{"compound": "Ca3Y2GeS4", "space_group": "C2/m", "method": "ML-r²SCAN", "bulk modulus B [GPa]": 65}